Estimates from a network trained on simulations (not calculations).

Within ML-r2SCAN+rVV10, triclinic Gd2TeF6 (P1) is found to have a bulk elastic modulus of 77 GPa. a BaAgP (10-10)/NbRuSb (110) heterostructure was studied in ML-r2SCAN+rVV10 with HSE06 band edges, where its valence band offset (film relative to the substrate) equals 0.27 eV. orthorhombic Cu5Ge3Au10 (Amm2) was studied in ML-r2SCAN, where its G equals 21.3 GPa. Within ML-DD-RSH-CAM with spin-orbit coupling, monoclinic germanium(IV) sulfate (C2/c) is found to have an estimated bandgap energy of 9.31 eV. The (021) surface of La4Se5S (Immm) (from the bulk band edges) was studied in ML-HSE06, where its ionization energy equals 6.04 eV. Within ML-r2SCAN, orthorhombic K4Mo2O8·3H2O (Fdd2) is found to have an electron effective mass m* of 12.1 mₑ. La6Sn3TeS2 (P4mm) was studied in ML-r2SCAN+rVV10, where its estimated bandgap energy equals 0.00 eV. Within ML-r2SCAN, monoclinic Ca2Rh3PdGe4 (C2/m) is found to have an estimated bandgap energy of 0.00 eV.